ZrMn3Nb2Cu6Pb20 in I4/m by ML-DFT (r2SCAN) → permittivity at 633 nm (ε2) 29.6
ZnMgCu in I4/mmm by ML-DFT (r2SCAN) → permittivity at 633 nm (ε2) 18.5
PdRh3Zn4 in P4/mmm by ML-DFT (r2SCAN) → permittivity at 633 nm (ε2) 15.9
ordered LiGa0.5Al4.5 in P4/mmm by ML-DFT (r2SCAN) → permittivity at 633 nm (ε2) 36.9
Zn5Fe6CoAg5Pd3 in I4/mmm by ML-DFT (r2SCAN) → permittivity at 633 nm (ε2) 15.2
Ra6HgAs2 in C2/m by ML-DFT (r2SCAN) → permittivity at 633 nm (ε2) 6.4
Mg7Ge3RuPt in Pm by ML-DFT (r2SCAN) → permittivity at 633 nm (ε2) 17.9
NbRh2Zn in I4/mmm by ML-DFT (r2SCAN) → permittivity at 633 nm (ε2) 26.7
NpV4S8 in P63/mmc by ML-DFT (r2SCAN) → permittivity at 633 nm (ε2) 9.2
ScCoPdGa in F-43m by ML-DFT (r2SCAN) → permittivity at 633 nm (ε2) 18.1
YBe2C4 in Cmcm by ML-DFT (r2SCAN) → permittivity at 633 nm (ε2) 5.5
Ni2HfAl in Fm-3m by ML-DFT (r2SCAN) → permittivity at 633 nm (ε2) 10.8
O2Zr3Ga5 in Ibam by ML-DFT (r2SCAN) → permittivity at 633 nm (ε2) 22.3
ScMgPdNb in F-43m by ML-DFT (r2SCAN) → permittivity at 633 nm (ε2) 17.7
ZrNb2Pd9 in I4/mmm by ML-DFT (r2SCAN) → permittivity at 633 nm (ε2) 27.9
Zr4Sc4PdAu3 in C2/m by ML-DFT (r2SCAN) → permittivity at 633 nm (ε2) 21.7
Ta3Al4Fe8Au5 in P1 by ML-DFT (r2SCAN) → permittivity at 633 nm (ε2) 23.4
Mg2ZrZn3 in Cmmm by ML-DFT (r2SCAN) → permittivity at 633 nm (ε2) 24.0
Ti6AlSr2 in P-62m by ML-DFT (r2SCAN) → permittivity at 633 nm (ε2) 20.3
Sc2Al3Zn6Cu21Rh in I-42m by ML-DFT (r2SCAN) → permittivity at 633 nm (ε2) 14.7
Zr6MnNb4Pd5W2 in P4/mmm by ML-DFT (r2SCAN) → permittivity at 633 nm (ε2) 23.9
Mg3In2Ga2 in C2/m by ML-DFT (r2SCAN) → permittivity at 633 nm (ε2) 25.4
Sr2Pd3In4 in Fmmm by ML-DFT (r2SCAN) → permittivity at 633 nm (ε2) 14.6
Mg3GaSn2 in C2/c by ML-DFT (r2SCAN) → permittivity at 633 nm (ε2) 29.4